Crystal & Space group & Functional & Elastic constant C33 [GPa] \\
\hline
HfCo4As2 & P42/mnm & ML-r2SCAN & 276 \\
C4H14Mg8P2Zn & C2/c & ML-r²SCAN+rVV10 & 59 \\
YbHf3NbRh3C3 & Amm2 & ML-r2SCAN & 334 \\
Ag6NbF12 & P2/m & ML-r2SCAN & 47 \\
YGePdP2 & P3m1 & ML-r2SCAN & 147 \\
CoTi2O2(VO4)2 & P21/c & ML-r²SCAN+U & 202 \\
Y3MnSnIr2Rh & P-3m1 & ML-r2SCAN & 188 \\
CaCo2O4 & Cmc21 & ML-r²SCAN+U & 314 \\
SiPt7Ge2 & I4/mmm & ML-r2SCAN & 296 \\
SrLa2SnC & P4/mmm & ML-r2SCAN & 118 \\
Ga3Au4Ge & I4/mmm & ML-r2SCAN & 139 \\
C6H10Co4O4 & P-1 & ML-r²SCAN+rVV10 & 56 \\
LaOsB4 & Pbam & ML-r2SCAN & 415 \\
Ag6AuSi & P-6m2 & ML-r2SCAN & 166 \\
MnGd(PO4)2 & P21/m & ML-r²SCAN+U & 146 \\
GdNi4B4 & P42/n & ML-r2SCAN & 372 \\
ordered Ba0.2Sr0.8Mg & P4/mmm & ML-r2SCAN & 28 \\
Cu5SiSb & P4/mmm & ML-r2SCAN & 175 \\
CaRu3B2 & P6/mmm & ML-r2SCAN & 355 \\
Ca4Al8Pd2Rh3Au3 & P-4m2 & ML-r2SCAN & 139 \\
HoCoSi & Pnma & ML-r2SCAN & 145 \\
AgZr2(BiO4)3 & R-3c & ML-r2SCAN & 154 \\
LaYPd2 & Amm2 & ML-r2SCAN & 113 \\
Mn8Ga2Al7Sn & P4/nmm & ML-r2SCAN & 114 \\
Zr6GeBi2 & P-62m & ML-r2SCAN & 167 \\
Na2Ca2TaN9 & P21/c & ML-r2SCAN & 91 \\
Ba3Sr4Mg3Al9Ga3Co3 & Pmma & ML-r2SCAN & 79 \\
W5Ir3 & P4/mmm & ML-r2SCAN & 557 \\
Sr2AlAuO6 & I4/mmm & ML-r²SCAN+U & 288 \\
YNaSe2 & P212121 & ML-r2SCAN & 76 \\
Co2Ni5Rh4 & P3212 & ML-r2SCAN & 368 \\
La28Zr2B7P7Se17 & Cmcm & ML-r2SCAN & 117 \\